R-3 ScCl3(0001) on P21/c XeF3(10-1) by ML-r2SCAN+rVV10 with HSE06 band edges -> band offset VBM(ScCl3) − VBM(XeF3) 0.32 eV
orthorhombic diindium sulfide in Pnma by ML-hybrid DFT (HSE06) -> estimated bandgap energy 0.00 eV
Rb2CuMnO4 in Fddd by ML-r2SCAN+rVV10 -> hole effective mass 5.6 m0
orthorhombic Er2Rh7As4 in Pmn2_1 by ML-DFT (r2SCAN) -> ωp 1.96 eV
δ-gadolinium disilicate in Pnma by ML-DFT (r2SCAN) (remark: without LO-TO splitting) -> highest Γ-point phonon frequency 1059 1/cm
K2Ir3Ba4 in Fddd by ML-hybrid DFT (HSE06) -> estimated bandgap energy 0.00 eV
amorphous SiO2/HfO2 stack with an oxide layer whose cations are 50% dysprosium and 50% tin at a combined areal density of 3.6×10¹⁴ cm⁻² by ML-DFT (r2SCAN) (remark: a learned potential made the glass; this method failed a lab check; the HfO2 is largely crystalline) -> gate threshold voltage shift -0.201 V
Ga2SeS4 in I4/m by ML-HSE06+D3 -> formation energy per atom -0.54 eV per atom